Machine-learning estimates, not calculations

formula, space group, system, method, remark, result
monoclinic HfO2, "P2_1/c, no. 14", substitutional Br impurity at the O site paired with a substitutional La impurity at the Hf site, ML-predicted HSE06, shallow levels aren't counted, (4+/2+) level's depth below the conduction band minimum 5.34 eV
cubic Sc2O3, -, substitutional Cl impurity at the O site paired with a H interstitial, ML-HSE06, -, association energy for neutral defects (positive if bound) 3.56 eV
ZrO2, "P2_1/c, no. 14", "interstitial Nb (Nb_i) diffusion, monoclinic, triply positive", ML-estimated r2SCAN, -, migration barrier 2.35 eV
w-AlN, -, substitutional Li impurity at the Al site paired with a substitutional Sr impurity at the Al site, estimated HSE06, shallow levels aren't counted, (2+/+) level relative to the valence band maximum 0.06 eV
alpha-quartz SiO2, -, substitutional As impurity at the O site paired with a substitutional C impurity at the O site, estimated HSE06, -, "association energy for n-type limit, E_F = E_c (positive if bound) -0.55 eV"
wurtzite ZnO, P63mc, Ge on Zn's site next to Ta on Zn's site, surrogate HSE06, shallow levels aren't counted, (5+/3+) level relative to the valence band maximum 1.18 eV
CuAu-I ordered In0.5Ga0.5As, "P-4m2, no. 115", "substitutional Sb impurity at the Ga site paired with a vacant Ga site, long-range-ordered alloy", ML-HSE06, -, association energy for neutral defects (positive if bound) 2.12 eV
4H-SiC, -, substitutional F impurity at the C site paired with a substitutional F impurity at the C site, estimated HSE06, -, association energy for F_C• + F_C• ⇌ (F_C-F_C)•• (positive if bound) 0.93 eV
diamond cubic Si, -, vanadium substitutional paired with a vanadium substitutional, ML-predicted HSE06, -, association energy for neutral defects (positive if bound) 1.15 eV
HfSiO4, I41/amd, Ga on Si's site next to O on Hf's site, ML-predicted HSE06, shallow levels aren't counted, (5−/6−) level relative to the valence band maximum 6.96 eV
hexagonal La2O3, P-3m1, C on O's site next to Na on La's site, estimated HSE06, shallow levels aren't counted, (4+/2+) level relative to the valence band maximum 2.86 eV
InP, "F-43m, no. 216", "interstitial Ru (Ru_i) diffusion, zinc-blende, net charge 0", ML-r2SCAN, -, migration barrier 0.98 eV
wurtzite GaN, "P6_3mc, no. 186", substitutional Ge impurity at the Ga site paired with a substitutional Se impurity at the N site, estimated HSE06, -, "association energy for n-type limit, E_F = E_c (positive if bound) -0.7 eV"
cubic Y2O3, "Ia-3, no. 206", substitutional Al impurity at the Y site paired with a substitutional Ti impurity at the Y site, surrogate HSE06, -, association energy for Al_Y× + Ti_Y• ⇌ (Al_Y-Ti_Y)• (positive if bound) 0.43 eV
HfZrO4, Pc, "As on Zr's site next to Ca on Zr's site, an ordered alloy", ML-estimated HSE06, -, association energy for Fermi level at the host's own trapped hole's level (positive if bound) 0.7 eV
θ-Al2O3, -, substitutional As impurity at the O site paired with a substitutional Ga impurity at the Al site, ML-predicted HSE06, shallow levels aren't counted, (0/−) level relative to the valence band maximum 3.15 eV
h-BN, "P6_3/mmc, no. 194", F interstitial paired with a H interstitial, ML-estimated HSE06, shallow levels aren't counted, (0/2−) level relative to the valence band maximum 4.6 eV
rutile TiO2, P42/mnm, Zr on Ti's site next to interstitial Fe, ML-HSE06, -, association energy for Zr_Ti× + Fe_i•• ⇌ (Zr_Ti-Fe_i)•• (positive if bound) 0.04 eV
GeO2, "P4_2/mnm, no. 136", "interstitial Be (Be_i) diffusion, rutile, doubly positive", ML-r2SCAN, -, migration barrier 0.62 eV
C, "Fd-3m, no. 227", F substitutional paired with a Cr interstitial, estimated HSE06, -, "association energy for p-type limit, E_F = E_v (positive if bound) -0.32 eV"
c-In2O3, -, substitutional Lu impurity at the In site paired with a N interstitial, ML-predicted HSE06, shallow levels aren't counted, (+/0) level relative to the valence band maximum 1.98 eV
rutile SnO2, -, substitutional Ca impurity at the Sn site paired with a substitutional Mg impurity at the Sn site, ML-estimated HSE06, -, association energy for Ca_Sn× + Mg_Sn× ⇌ (Ca_Sn-Mg_Sn)× (positive if bound) 1.79 eV
GaAs, "F-43m, no. 216", "interstitial Ta (Ta_i) diffusion, zinc-blende, net charge +5", estimated r2SCAN, -, migration barrier 2.38 eV